Estimated by a model fitted to DFT

Crystal	Symmetry	System	Functional	Remark	Result
polar orthorhombic HfO2	-	B on Hf's site next to F on O's site	ML-HSE06	shallow levels aren't counted	+2/+1 level, VBM-referenced 0.68 eV
α-Al2O3	-	vacancy of Al next to interstitial K	ML-predicted HSE06	shallow levels aren't counted	position of the +2/+1 level above the VBM 0.53 eV
C	Fd-3m	complex of a vacant C site and an extra, interstitial Co atom	surrogate HSE06	shallow levels aren't counted	ε(+1/0) − E_V 0.63 eV
hafnon (HfSiO4)	-	Si-on-Hf substitution adjacent to In at a site normally held by Hf	ML-predicted HSE06	shallow levels aren't counted	position of the +2/+1 level above the VBM 0.12 eV
BN	F-43m	F substituting for N next to an O atom occupying a N site	ML-HSE06	shallow levels aren't counted	ε(+2/+1) − E_V 2.73 eV
bulk 2H-WS2	-	substitutional Ga on the W site as a nearest neighbour of a vacant S site	ML-predicted HSE06	shallow levels aren't counted	ε(-2/-3) referenced to the valence band edge 1.2 eV
Hf0.5Zr0.5O2 in hafnia's polar orthorhombic form, with Hf and Zr in alternate (001) planes	-	nearest-neighbour configuration of the Hf monovacancy and a single Mg atom replacing Zr	ML-predicted HSE06	shallow levels aren't counted	ε(-3/-4) above the valence band maximum 2.12 eV
zircon, ZrSiO4	-	Cd at a site normally held by Zr next to one Te atom in place of a host O atom	ML-HSE06	shallow levels aren't counted	0/-1 level, VBM-referenced 2.5 eV